Surrogate-model predictions

With estimated r2SCAN+rVV10, we obtain for the Ni (100)/TaNi3 (001) interface a work of separation per unit area of 4.67 J/m2.

Calculations on the Cs2ZrCl6 (111)/CaO2H2 (0001) interface with estimated r2SCAN+rVV10 yield a work of separation per unit area of 0.3 J/m2.

With estimated r2SCAN+rVV10, we obtain for the AuSn (0001)/TaN (11-20) (P-62m) interface a work of separation per unit area of 1.16 J/m2.

With estimated r2SCAN+rVV10, we obtain for the Nb5N6 (10-10)/ScB2 (11-20) interface a work of separation per unit area of 3.85 J/m2.

Calculations on P63/mcm Hf5Ge3(0001) on R-3m RbErO2(10-14) with estimated r2SCAN+rVV10 (remark: this method failed a lab check: work of separation) yield a work of separation per unit area of 1.62 J/m2.

With estimated r2SCAN+rVV10, we obtain for the Ag3Sn (001)/TiSb2 (110) interface a work of separation per unit area of 1.72 J/m2.

With estimated r2SCAN+rVV10, we obtain for the Cs (100)/Fe (100) interface a work of separation per unit area of 0.49 J/m2.

With estimated r2SCAN+rVV10, we obtain for the MgS (100)/AgIn5Se8 (001) interface a work of separation per unit area of 0.28 J/m2.